{"formula": "Amm2 BaTiO3(100) on P-3m1 BaMg2As2(10-11)", "xc": "ML-r2SCAN+rVV10", "remark": "this method failed a lab check", "interfacial work of separation [J m⁻²]": 1.2}